Estimates, from a fitted model

Columns: ML-estimated heat of formation [eV/at.]; ML-estimated hardness [HV]; ML-estimated volume per atom [Å³]
Cd5Co9K4O16 | -1.40 554 13.9
La5Sn3 | -0.79 246 33
Ga2Sb5Bi3 | -0.09 148 29
MoNi3O6 | -1.56 782 10.4
SbH2N | 0.08 141 14.4
Hf7Sb2 | -0.50 511 22
B2Cu2W | -0.12 1366 10.0
C6H10As | -0.01 140 10.0
IOYb | -2.75 354 23
B2MnO5 | -2.35 1652 8.7
Pr2Si | -0.63 285 28
K4CuI6 | -1.35 46.1 40
ClCsF2O2 | -1.13 64 20
Dy2Mo3O12 | -2.61 421 15.2
S3V2 (I4/mmm) | -1.12 509 16.3
Fe2Mo3Se8 | -0.61 329 19.6
Hf2O7Sm2 | -3.84 1283 13.5
LaMn | -0.01 161 26
CaO4Sb2 (C2/m) | -2.05 312 17.2
Nd0.8La0.2CoO2.992 | -2.58 1215 11.1
Fe2Pr | -0.01 369 17.7
Ag3Br5Pb | -0.62 33.5 28
Cl2O6Zn (P2_1) | -0.43 191 14.5
Ba2O8SSi2 | -2.95 453 15.1
Sb2As2S6 | -0.24 59 24
O7Si2Zn3 (P2_1/c) | -2.51 689 12.1
ErFeCl5 | -1.93 129 25
HfAl1.56Zn1.44 | -0.45 407 16.6
F2Mo | -2.21 413 13.8
O4Rb2Te | -1.64 180 19.5
Na13Pt4 | -0.14 81 25
F6K2Pb | -2.57 86 15.8